ML estimates for real and hypothetical materials:

ReB2 on CdSe(0001) by ML-r²SCAN with HSE06 band edges (remark: this method failed a lab check) → electron barrier -0.5 eV
Nb3Pt/ZnO(000-1) interface by ML-r²SCAN with HSE06 band edges (remark: this method failed a lab check) → electron barrier 0.2 eV
NbCr2/3C-SiC(110) interface by ML-r²SCAN with HSE06 band edges (remark: this method failed a lab check) → electron barrier 0.4 eV
ZrNi2Si2/InGaP2(001) interface by ML-r²SCAN with HSE06 band edges (remark: this method failed a lab check) → electron barrier 0.8 eV
NbIr3/GaAs(110) interface by ML-r²SCAN with HSE06 band edges (remark: this method failed a lab check) → electron barrier 0.5 eV
Ca2N on AlGaSb2(001) by ML-r²SCAN with HSE06 band edges (remark: this method failed a lab check) → electron barrier 0.3 eV
Ca5Sb3 on AlGaN2(0001) by ML-r²SCAN with HSE06 band edges (remark: this method failed a lab check) → electron barrier 0.9 eV
LaIr5/InAlP2(001) interface by ML-r²SCAN with HSE06 band edges (remark: this method failed a lab check) → electron barrier 0.9 eV
Ti5Si3/ZnO(000-1) interface by ML-r²SCAN with HSE06 band edges (remark: this method failed a lab check) → electron barrier 0.1 eV
V5Si3/AlGaN2(0001) interface by ML-r²SCAN with HSE06 band edges (remark: this method failed a lab check) → electron barrier 1.4 eV
TiB2 on Ge(111) by ML-r²SCAN with HSE06 band edges (remark: this method failed a lab check) → electron barrier 0.6 eV
Ta2AlC on GaAs(001) by ML-r²SCAN with HSE06 band edges (remark: this method failed a lab check) → electron barrier 0.4 eV
Zr2Rh on SiGe(001) by ML-r²SCAN with HSE06 band edges (remark: this method failed a lab check) → electron barrier 0.5 eV
Yb on 3C-SiC(110) by ML-r²SCAN with HSE06 band edges (remark: this method failed a lab check) → electron barrier 0.7 eV
ZrB2 on c-BN(001) by ML-r²SCAN with HSE06 band edges (remark: this method failed a lab check) → electron barrier 2.9 eV
PtGe/CdTe(001) interface by ML-r²SCAN with HSE06 band edges (remark: this method failed a lab check) → electron barrier 0.4 eV
HfNi2Si2/Si(100) interface, with Li segregated at the interface by ML-r²SCAN with HSE06 band edges (remark: this method failed a lab check) → electron barrier 0.4 eV
ScNi2Ga on BeTe(001) by ML-r²SCAN with HSE06 band edges (remark: this method failed a lab check) → electron barrier 1.4 eV
FeGe/Ga2AsP(001) interface by ML-r²SCAN with HSE06 band edges (remark: this method failed a lab check) → electron barrier 1.1 eV
ScCo/In2AsP(110) interface by ML-r²SCAN with HSE06 band edges (remark: this method failed a lab check) → electron barrier -0.2 eV
TiSi2/H-terminated diamond(110) interface by ML-r²SCAN with HSE06 band edges (remark: this method failed a lab check) → electron barrier 4.9 eV
ZrSi2/AlN(10-10) interface by ML-r²SCAN with HSE06 band edges (remark: this method failed a lab check) → electron barrier 2.3 eV
Zr2Rh/diamond(111) interface by ML-r²SCAN with HSE06 band edges (remark: this method failed a lab check) → electron barrier 4.1 eV
YRh2/ZnO(000-1) interface by ML-r²SCAN with HSE06 band edges (remark: this method failed a lab check) → electron barrier -0.1 eV
Ta2AlC/SiGe(110) interface by ML-r²SCAN with HSE06 band edges (remark: this method failed a lab check) → electron barrier 0.5 eV
Zr3Ir/β-Ga2O3(001) interface by ML-r²SCAN with HSE06 band edges (remark: this method failed a lab check) → electron barrier -0.1 eV
Y5Si3 on 3C-SiC(001) by ML-r²SCAN with HSE06 band edges (remark: this method failed a lab check) → electron barrier 0.4 eV
RhSi/4H-SiC(000-1) interface by ML-r²SCAN with HSE06 band edges (remark: this method failed a lab check) → electron barrier 1.5 eV
EuSi2/β-Ga2O3(001) interface by ML-r²SCAN with HSE06 band edges (remark: this method failed a lab check) → electron barrier -0.1 eV
Hf2Ni/c-BN(110) interface by ML-r²SCAN with HSE06 band edges (remark: this method failed a lab check) → electron barrier 3.3 eV
Nb2AlC/GaP(100) interface by ML-r²SCAN with HSE06 band edges (remark: this method failed a lab check) → electron barrier 1.0 eV
Ti3Cu4/Ge(111) interface by ML-r²SCAN with HSE06 band edges (remark: this method failed a lab check) → electron barrier 0.5 eV